Machine-learning estimates, not calculations

ML-HSE06 predicts that the Be_{Zr}-Mg_{Zr} complex in monoclinic ZrO₂ [P2₁/c] (remark: shallow levels aren't counted) has a transition level below conduction band (0/-1) of 3.72 eV.
estimated HSE06 predicts that the Cu_{W}-V_{W} complex in 2H-WSe₂ [P6₃/mmc] (remark: shallow levels aren't counted) has a transition level below conduction band (-2/-3) of 0.19 eV.
surrogate HSE06 predicts that the Zn_{C}-V_{C} complex in 4H-SiC [P6₃mc] (remark: shallow levels aren't counted) has a transition level below conduction band (+1/0) of 2.07 eV.
ML-estimated HSE06 predicts that the Sr_{Hf}-Feᵢ complex in monoclinic HfO₂ (remark: shallow levels aren't counted) has a transition level below conduction band (-1/-2) of 1.54 eV.